These calculated values have been blurred a little, so none is exact.

System: the silicon–vacancy complex (SiY–VY) in cubic Y2O3 (remark: the host may rearrange around Si_Y–v_Y(-4); Si_Y–v_Y(-4) may not be converged); functional: approximate HSE06; metastable transition level ε(4-/3-) measured down from the CBM: about 1.6 eV.
The short answer is that the approximate HSE06 metastable transition level ε(2-/-) measured down from the CBM for the indium–strontium complex (InHf–SrHf) in monoclinic HfO2 (P21/c) (remark: the host may rearrange around In_Hf–Sr_Hf(-1)) is about 3.85 eV.
The entry for the zirconium–vacancy complex (ZrGa–VGa) in β-Ga2O3 (remark: Zr_Ga–v_Ga can rearrange into a lower defect) records the approximate HSE06 metastable transition level ε(-/0) measured down from the CBM as 2.4 eV.
With exchange and correlation described by approximate HSE06, the metastable transition level ε(-/0) measured down from the CBM for the lanthanum–hydrogen complex (La_Hf–H_i) in monoclinic HfO2 is -0.31 eV.
For reference, the approximate HSE06 metastable transition level ε(3+/4+) measured down from the CBM for the carbon–tantalum complex (CO–TaZr) in monoclinic ZrO2 is 2.47 eV.
According to approximate HSE06, the metastable transition level ε(3-/2-) measured down from the CBM for Ga on Zr's site next to Mg on Zr's site in monoclinic ZrO2 (P21/c) equals 3.85 eV.
Using approximate HSE06, we find that the metastable transition level ε(0/+) measured down from the CBM for a boron-on-beryllium substitution (BBe) in alpha-BeO is 1.60 eV.
For the metastable transition level ε(-/0) measured down from the CBM for the vacancy–hydrogen complex (V_O–H_i) in ordered Hf0.5Zr0.5O2 (Pc, ordered alloy) (remark: the atom fills the vacancy), the approximate HSE06 value is about 0.6 eV.
